# Values estimated by a neural network for possibly hypothetical materials

We ran ML-DFT-r2SCAN on Zr₁₆Si₃₁P (Cmmm) and found that its G is 105 GPa. When Zr3Ir (P4/mmm) is calculated with ML-DFT-r2SCAN, the G is 47.3 GPa.